A fitted model's guesses for materials that may not exist (not calculations).

formula, space group, method, result
CdNa4P2, R-3m, ML-r²SCAN and r²SCAN+rVV10, optical dielectric constant 5.36
ScSnMgF6, P-31c, ML-r²SCAN+U and HSE06, optical dielectric constant 2.59
GaInMgF6, P312, ML-DFT-HSE06, optical dielectric constant 2.32
SnHgK2Se4, I-42m, ML-DFT-r2SCAN, ion-clamped dielectric constant (r²SCAN) 5.84